Estimated by a model fitted to DFT

Formula	Symmetry	System	Method	Remark	Result
Si	Fd-3m	W migration by the interstitial mechanism, diamond-cubic, charge +1	ML-r2SCAN	-	migration barrier 1.79 eV
4H-SiC	P63mc	Ga atom occupying a C site next to Zn replacing a Si atom	surrogate HSE06	-	pair binding energy (Ga_C(0) + Zn_Si(-2) → Ga_C–Zn_Si(-2)) 0.69 eV
polar orthorhombic HfO2	Pca21	Si on O's site next to Zr on Hf's site	ML-HSE06	-	binding energy evaluated at the conduction band's bottom -0.25 eV
zinc-blende ZnS	F-43m	Mg on Zn's site next to Sn on Zn's site	surrogate HSE06	shallow levels aren't counted	thermodynamic +2/0 level above the valence band 1.93 eV
tetragonal SrTiO3	-	complex of aluminum substituting for titanium and boron on the strontium site	ML-predicted HSE06	shallow levels aren't counted	+2/0 ionization level above the VBM 0.47 eV
Hf0.5Zr0.5O2 in hafnia's polar orthorhombic form, with Hf and Zr in alternate (001) planes	-	Ti on the Hf sublattice with the Ag-on-Hf substitution as its nearest neighbour	ML-predicted HSE06	shallow levels aren't counted	location of ε(-4/-5) above the valence band edge 5.54 eV
alpha-quartz GeO2	P3121	complex of aluminum on the germanium site and a beryllium interstitial	ML-estimated HSE06	-	complex binding energy, Al_Ge(-1) + Be_i(0) → Al_Ge–Be_i(-1) 0.51 eV
h-BN	-	Ti-on-B substitution next to substitutional La on the B site	ML-estimated HSE06	shallow levels aren't counted	E(+1/0) − E_VBM 3 eV
monoclinic ZrO2	-	O at an interstitial site in the first coordination shell of Sn substituting for Zr	surrogate HSE06	shallow levels aren't counted	+2/+1 charge-state transition energy above the VBM 1.02 eV
hexagonal La2O3	P-3m1	Zr_La-Cr_i complex	ML-estimated HSE06	shallow levels aren't counted	thermodynamic charge transition level (+4/+3) from the valence band 1.8 eV
low quartz (SiO2)	-	oxygen interstitial beside interstitial sodium	ML-estimated HSE06	-	pair binding energy (Na_i(+1) + O_i(-2) → Na_i–O_i(-1)) 2.9 eV
zinc-blende ZnSe	F-43m	Cl in place of one Se atom paired with S in place of one Se atom	ML-predicted HSE06	-	binding energy of the pair in charge state +1 0.07 eV
α-Al2O3	-	Si_Al-Si_Al complex	estimated HSE06	-	energy gain upon Si_Al(-1) + Si_Al(-1) → Si_Al–Si_Al(-2) 1.38 eV
cubic GaAs	-	nearest-neighbour configuration of I on the As sublattice and Cd on the Ga sublattice	surrogate HSE06	-	binding energy in the neutral charge state 2.04 eV
β-Ga2O3	-	S_O substitution next to an extra, interstitial N atom	ML-HSE06	shallow levels aren't counted	ε(0/-1) above the valence band maximum 2.76 eV
wurtzite ZnO	-	complex of Hf substituting for Zn and a P_O substitution	ML-estimated HSE06	-	binding energy with pair and constituents neutral 2.28 eV